Si:H glass (42 at.% H, density 2.134 g/cm³) / ML-r2SCAN (remark: a learned potential made the glass) / dielectric constant κ (static): 12.1
amorphous Bi49Na26B25 oxide / ML-r2SCAN (remark: a learned potential made the glass) / dielectric constant κ (static): 16.2